These calculated values have been blurred a little, so none is exact.

Density functional theory with approximate r²SCAN+rVV10 with HSE06 band edges puts the conduction offset (film less substrate) for MgSiN$_{2}$(100) (Pna2$_{1}$) on a SrAu$_{2}$O$_{4}$(100) (I4$_{1}$/a) substrate at about 3.63 eV.
Modelling C incorporated on Ge or Si sites at the boundary between the Ge layer and the underlying Si(111) (1.95×10¹⁴ per cm²) with approximate hybrid DFT (HSE06), one finds that the segregation energy (from the interior of Ge) is about -0.31 eV.
The predicted electron barrier for the YGa$_{6}$/AlN(10$\bar{1}$0) interface (remark: this method failed its lab check), using approximate r²SCAN with HSE06 band edges, is 2.36 eV.
System: Ca$_{3}$GeO(110) (Imma) on a MgAl$_{2}$Se$_{4}$(0001) (R$\bar{3}$m) substrate; functional: approximate r²SCAN+rVV10 with HSE06 band edges; valence offset (film less substrate): 1.53 eV.
Within the approximate DFT (r2SCAN) approximation, the segregation energy at the deepest site for the Ir(Sc) alloy at 750 K takes the value about -1.14 eV.
Note that the approximate DFT (r2SCAN) segregation energy (from the interior of In0.5Ga0.5As) for antimony sitting on arsenic or phosphorus sites where the In$_{0.5}$Ga$_{0.5}$As layer meets the underlying InP(001) (0.72×10¹⁴ per cm²) is about 0.00 eV.
The approximate PBE0 binding energy (positive if they attract) (F_O(+1) + Ti_Hf(0) → F_O–Ti_Hf(+1)) for a Ti–F defect pair (TiHf–FO) in ordered Hf$_{0.5}$Zr$_{0.5}$O$_{2}$ (Pc, an ordered alloy) is about -0.18 eV.
For the Si/Si$_{0.75}$Ge$_{0.25}$(001) heterostructure with B replacing an interfacial Ge or Si atom (0.83×10¹⁴ per cm²) (remark: the alloy is an ordered stand-in), we find the approximate DFT (r2SCAN) segregation energy (from the interior of Si) to be -0.11 eV.
Q: What is the approximate DFT (r2SCAN) transition level above valence band (0/-1) for a Ti–La defect pair (TiHf–LaZr) in ordered Hf$_{0.5}$Zr$_{0.5}$O$_{2}$ (Pc, an ordered alloy)? A: 0.3 eV.
At the approximate HSE06 with spin–orbit coupling level, the hole barrier from the first layer into the second for a GaAs/Al$_{0.75}$Ga$_{0.25}$As$_{0.8125}$P$_{0.1875}$ heterostructure on a (001) GaAs substrate is about 0.52 eV.
Note that the approximate DFT (r2SCAN) vacancy formation energy for Ru migration by the vacancy mechanism in Ir (Fm-3m, fcc, on Ir's site, paired with a vacancy of Ir) is about 2.1 eV.
This section concerns diffusion of interstitial N in rock-salt magnesium monoxide (Fm$\bar{3}$m, charge state +1, unpaired electrons: 2), whose migration barrier (in all three dimensions) in approximate hybrid DFT (HSE06) is 2.93 eV.
Result for monolayer WSi2N4 on TaS2, approximate r²SCAN+rVV10 level, unrelaxed work of separation: about 0.3 J/m².
